Neural-network predictions for materials that may not exist (not simulated directly):

compound	symmetry	case	functional	remark	transition level above valence band (0/-1) [eV]
Cu2MnZrS4	P2/m	As on Cu's site	ML-HSE06	further charges may be stable	1.10
Ge5Si3O16	C2	O vacancy	ML-HSE06	further charges may be stable	5.65
AlAgSeS	Cc	selenium monovacancy	ML-DD-RSH-CAM	further charges may be stable	2.58
CaAl$_{4}$Se$_{7}$	Pc	selenium-on-aluminum antisite defect	ML-HSE06	further charges may be stable	1.26
BeSe	F$\bar{4}$3m	iron replacing beryllium	ML-r2SCAN with HSE06 band edges	further charges may be stable	2.87
Sc$_{2}$C$_{2}$O$_{7}$	Fd$\bar{3}$m	iridium replacing scandium	ML-r2SCAN with HSE06 band edges	further charges may be stable	3.40
FeSe$_{2}$	Pnnm	fluorine replacing selenium	ML-r2SCAN with HSE06 band edges	further charges may be stable	1.01
TaAl$_{3}$Ca$_{3}$Si$_{2}$O$_{14}$	P321	tin replacing silicon	ML-HSE06	further charges may be stable	5.25
CuMgP	Pnma	carbon replacing phosphorus	ML-HSE06	further charges may be stable	0.00
URb$_{2}$O$_{4}$	I4/mmm	niobium replacing uranium	ML-DD-RSH-CAM	further charges may be stable	2.97
Zn$_{4}$SSe$_{3}$	R3m	fluorine replacing sulfur	ML-r2SCAN+rVV10 with HSE06 band edges	further charges may be stable	2.03
Cu2MoO4	Fddd	Nb on Mo's site	ML-DD-RSH-CAM	further charges may be stable	1.79
CdSO4·H2O	P2_1/c, monoclinic	W dopant on a H site	ML-DD-RSH-CAM	further charges may be stable	6.73
SnTiO$_{3}$	P2$_{1}$/m	fluorine replacing oxygen	ML-r2SCAN+rVV10 with HSE06 band edges	further charges may be stable	2.75
GaCdPO	R3m	cadmium monovacancy	ML-HSE06	further charges may be stable	0.59
LaMnInSe3	Pnma	Se on In's site	ML-r2SCAN+rVV10 with HSE06 band edges	further charges may be stable	0.51
InCuBaP$_{2}$	C2/m	native copper interstitial	ML-r2SCAN with HSE06 band edges	further charges may be stable	0.81
monoclinic MgBa$_{2}$Si$_{2}$O$_{7}$	-	chlorine replacing oxygen	ML-DD-RSH-CAM	further charges may be stable	6.95
Al2SiTe	I-42d	Pm on Al's site	ML-HSE06	further charges may be stable; 4f levels left out	1.58
Ho$_{3}$O$_{4}$Cl	I4/m	chlorine-on-oxygen antisite defect	ML-r2SCAN with HSE06 band edges	further charges may be stable; 4f levels left out	5.42
YBa$_{2}$SbO$_{6}$	Fm$\bar{3}$m	nitrogen replacing oxygen	ML-r2SCAN with HSE06 band edges	further charges may be stable	2.24
Al$_{3}$GaN$_{4}$	Pm	carbon replacing nitrogen	ML-HSE06	further charges may be stable	1.48
Au$_{2}$CsSe$_{3}$	P$\bar{3}$m1	selenium monovacancy	ML-r2SCAN with HSE06 band edges	further charges may be stable	1.37
C12H20	P-1	interstitial C	ML-HSE06	further charges may be stable	4.16
Sn$_{2}$MgO$_{3}$	Pnma	nickel replacing magnesium	ML-r2SCAN with HSE06 band edges	further charges may be stable	1.22
BaMo4O8(PO4)2	I-42m	C on O's site	ML-HSE06	further charges may be stable	2.31
V$_{2}$Cs$_{5}$Se$_{6}$	C2/m	strontium replacing cesium	ML-HSE06	further charges may be stable	1.82
orthorhombic W$_{3}$Sc$_{2}$O$_{12}$	-	magnesium replacing scandium	ML-DD-RSH-CAM	further charges may be stable	2.40
Ga$_{4}$SbAs$_{3}$	P$\bar{4}$3m	carbon replacing arsenic	ML-r2SCAN+rVV10 with HSE06 band edges	further charges may be stable	0.04
NbBaSbO$_{6}$	P$\bar{3}$1c	tungsten replacing niobium	ML-r2SCAN with HSE06 band edges	further charges may be stable	3.99
AlGaAg$_{2}$Se$_{4}$	I$\bar{4}$	nitrogen replacing selenium	ML-DD-RSH-CAM	further charges may be stable	0.42
NbLiO$_{3}$	R$\bar{3}$	interstitial hydrogen	ML-DD-RSH-CAM	further charges may be stable	5.52